Estimates from a network trained on simulations for materials that may not exist (not simulated directly):

When Ag with Na in solid solution (550 K) is calculated with ML-DFT-r2SCAN, the free energy of segregation to grain boundaries is -0.26 eV.
When Al with Li in solid solution (800 K) is calculated with ML-DFT-r2SCAN, the free energy of segregation to grain boundaries is -0.21 eV.
We ran ML-DFT-r2SCAN on W with Ta in solid solution (700 K) and found that its free energy of segregation to grain boundaries is -0.20 eV.
When O in hcp Co at 750 K is calculated with ML-DFT-r2SCAN, the free energy of segregation to grain boundaries is -0.87 eV.
We ran ML-DFT-r2SCAN on Ti with As in solid solution (550 K) and found that its free energy of segregation to grain boundaries is -0.47 eV.
We ran ML-DFT-r2SCAN on Al with Sn in solid solution (900 K) and found that its free energy of segregation to grain boundaries is -0.64 eV.
We ran ML-DFT-r2SCAN on Ag with Mn in solid solution (750 K) and found that its free energy of segregation to grain boundaries is -0.01 eV.
When Al with Re in solid solution (800 K) is calculated with ML-DFT-r2SCAN, the free energy of segregation to grain boundaries is -0.29 eV.
We ran ML-DFT-r2SCAN on Co with Sc in solid solution (450 K) and found that its free energy of segregation to grain boundaries is -0.84 eV.
We ran ML-DFT-r2SCAN on W with V in solid solution (550 K) and found that its free energy of segregation to grain boundaries is -0.19 eV.
We ran ML-DFT-r2SCAN on Cu with Mn in solid solution (500 K) and found that its free energy of segregation to grain boundaries is -0.24 eV.
We ran ML-DFT-r2SCAN on Ta with Mg in solid solution (600 K) and found that its free energy of segregation to grain boundaries is -0.64 eV.
We ran ML-DFT-r2SCAN on Pt with Sr in solid solution (600 K) and found that its free energy of segregation to grain boundaries is -1.50 eV.
We ran ML-DFT-r2SCAN on Ca in Rh at 550 K and found that its free energy of segregation to grain boundaries is -1.24 eV.
We ran ML-DFT-r2SCAN on Ag with Ga in solid solution (550 K) and found that its free energy of segregation to grain boundaries is -0.19 eV.
We ran ML-DFT-r2SCAN on Sr in Ti at 500 K and found that its free energy of segregation to grain boundaries is -0.50 eV.